Estimates, from a fitted model

# ML-estimated band gap [electronvolts]; ML-estimated incompressibility [GPa]; ML-estimated Debye temperature Θ_D [K]
Co$_{0.7}$Cu$_{0.3}$I$_{2}$O$_{6}$ 2.70 34.1 250
As1 In1 Se6 1.74 17.6 160
cubic In$_{0.97}$Ga$_{0.03}$As (F$\bar{4}$3m) 0.44 59 240
Ca2 Cd1 O6 W1 3.47 137 410
Ag1 La1 O1 Se2 Sr1 2.39 62 240
In2Ag2SeS2.95O0.05 1.76 49.7 190
Si0.1Zr0.9Se2 1.04 36.5 220
Cu$_{3}$Sb$_{0.7}$Sn$_{0.3}$S$_{4}$ 0.92 69 290